formula; space group; case; functional; remark; result
K₃HTe; Pm3̄m; -; ML-r²SCAN+rVV10; -; ΔHf -0.9 eV atom⁻¹
GaNi₂Ac₂; Immm; -; ML-r2SCAN; -; ħω_p 3.6 eV
Cu (111)–SiO₂ (001) (α-cristobalite type) interface; -; -; ML-r²SCAN+rVV10 with HSE06 band edges; -; electron barrier height 3.4 eV
β-Al₁.₂₅In₀.₂₅Ga₀.₅O₃/β-Ga₀.₅Al₁.₅O₃, strained to β-Ga₂O₃ (010); -; -; an ML model of a dielectric-dependent hybrid + SOC; this method failed a lab check; Ev(first layer) - Ev(second layer) 0.0 eV
Sb₂S₃ (100) deposited on CuInSe₂ (103); -; -; ML-r²SCAN+rVV10; this method failed a lab check; work of separation per unit area 0.3 J/m2
ZnTi₄MgTeO₁₂; Fmm2; -; ML-r2SCAN; -; estimated bandgap energy 2.4 eV
FeSi₂ (010)/tetragonal GeO₂ (110); -; -; ML-r²SCAN+rVV10 with HSE06 band edges; -; Ev(film) - Ev(substrate) 2.8 eV
La(111) on W-ended W2B(001) (CuAl2 structure); -; -; ML-r²SCAN+rVV10; this method failed a lab check; interface separation energy 3.2 J/m2
GdSi2 on InGaP2(001); -; -; ML-r2SCAN; -; interfacial energy per unit area (γ_int) -0.6 J/m2
In₀.₅Al₀.₁₂₅Ga₀.₃₇₅As/Ga₀.₂₅In₀.₇₅As, strained to InP (001); -; -; ML-HSE06 + SOC; this method failed a lab check; Ec(second layer) - Ec(first layer) -0.2 eV
Mg3GeSe2F6; P-3m1; -; ML-r²SCAN+rVV10; -; hole effective mass mp* 2.1 m0
film of Sr₅Si₃ on N-terminated diamond (111); -; -; ML-r2SCAN; -; interfacial energy per unit area (γ_int) 3.7 J/m2
YBaKS₃; C2/m; -; ML-r²SCAN+rVV10; -; r2SCAN-BTE orientationally averaged lattice thermal conductivity at room temperature in the isotopically pure limit 3.2 W/(m·K)
SrAgSbS3; P21/m; Br on S's site; ML-HSE06; further charges may be stable; acceptor level (−/0) above Ev 1.5 eV
Hf₃Y₄O₁₂; P1̄; -; ML-r2SCAN; -; electron effective mass m* 1.9 m0
Zr3CaSe2; C2/c; -; ML-r2SCAN; -; estimated bandgap energy 0.0 eV
GeSeS; I212121; Ge and Se on each other's sites, charge: 0; ML-r²SCAN+rVV10; -; defect formation energy E_form of a closely spaced antisite pair 3.2 eV
a-SiO₂–crystalline WNb interface; -; -; ML-r2SCAN; "a learned potential made the glass; this method failed a lab check"; metal gate effective work function 4.1 eV
Zr2TiMnSi4; P4mm; -; ML-r2SCAN; -; shear modulus G 99 GPa
Pd₂Sr₅; C2/c; -; ML-PBEsol; -; B0 24 GPa
CsY₂P₂H₅IrO₁₄(0 1 1̄) surface; P1̄; from the bulk band edges; ML-HSE06; -; IP 6.3 eV
SiC; F4̄3m; Sb-for-Si substitution (SbSi); ML-HSE06; further charges may be stable; acceptor level (−/0) above Ev 2.7 eV
Fm-3m CaS(100) on Fm-3m PbTe(100); -; -; ML-r²SCAN+rVV10; this method failed a lab check; work of separation per unit area 0.5 J/m2
amorphous 46.6In₂O₃·27.1HfO₂·22.6SnO₂·3.8Al₂O₃; -; -; ML-r²SCAN+rVV10; a learned potential made the glass; density ρ 7.2 g/cc